Estimated by a model fitted to DFT

ML-r²SCAN+rVV10 run on cubic SrPd₂(111)/bcc Ta(111) finished: work of separation = 2.58 J m⁻²